Estimates, from a fitted model

Columns: ML-estimated direct band gap [eV]; ML-estimated T_m [K]; ML-estimated room-temperature thermal conductivity [W/(m K)]
CrRbSe$_2$ | 1.88, 1330, 1.82
GaP0.9Bi0.1 | 1.70, 1348, 10.4
Ba$_2$MgS$_3$ | 3.51, 1736, 1.41
Eu$_2$In$_8$O$_{15}$ | 2.56, 2016, 5.4
Cu$_2$SbH$_{12}$C$_4$Cl$_5$ | 3.61, 403, 1.25
BeCu$_2$GeTe$_4$ | 0.90, 1054, 4.27
Tl2In2Te3Se | 1.02, 1026, 0.385
Li0.95Rb0.05TaO3 | 4.55, 1824, 4.50
C$_4$Cl$_6$Hg$_3$Se$_2$ | 3.48, 411, 0.81
Ni$_{0.736}$Mg$_{0.184}$Ga$_2$O$_4$ | 4.26, 1995, 5.5
CO$_{1.9}$I$_{0.1}$ | 5.39, 346, 3.92
BCo$_2$FeS$_5$ | 0.99, 1246, 3.25
Te4As3 | 0.45, 674, 1.12
LiO$_8$SbV$_2$ | 3.27, 1118, 3.19
Ga$_2$GeO [I$\bar{4}$2d] | 1.14, 933, 3.77
B$_2$N$_5$Sc$_3$ | 2.91, 1995, 11.4